Estimated by a model fitted to DFT

formula; functional; remark; ideal work of separation [J/m2]
orthorhombic Ru2Si(010)/tetragonal CdSnAs2(110) interface; ML-predicted r²SCAN+rVV10; this method failed a lab check: work of separation; 2.4
bcc Na(100)/cubic SrMg(111) interface; ML-predicted r²SCAN+rVV10; -; 0.71
Pd(001) deposited on Mo-terminated Mo3Si(001) (A15 structure); ML-predicted r²SCAN+rVV10; this method has passed no lab check, and failed one on pairs that react; 4.42
bcc Nb(110)/tetragonal Mo5Ge3(110) interface; ML-predicted r²SCAN+rVV10; -; 4.23
Fd-3m LaRu2(100) on P63/mmc NiSb(10-10); ML-predicted r²SCAN+rVV10; -; 2.61
hexagonal Si3N4(10-10)/PuBr3-type DyCl3(010) interface; ML-predicted r²SCAN+rVV10; -; 0.68
tetragonal PdHg(101)/tetragonal YSi2(103) interface; ML-predicted r²SCAN+rVV10; -; 2.09
hexagonal Pd2Ge(11-21)/tetragonal Ta5Ge3(110) interface; ML-predicted r²SCAN+rVV10; -; 3.65
I4/m Hf5Te4(100) on Pm-3n Nb3Sn(110); ML-predicted r²SCAN+rVV10; -; 2.76
cubic Yb(110)/C15 NdPt2(110) interface; ML-predicted r²SCAN+rVV10; -; 2.82
Fm-3m Yb(111) on Fm-3m SrPo(100); ML-predicted r²SCAN+rVV10; this method failed a lab check: work of separation; 0.79
rhombohedral Sb(0001)/orthorhombic Cu3Sn(001) interface; ML-predicted r²SCAN+rVV10; -; 0.64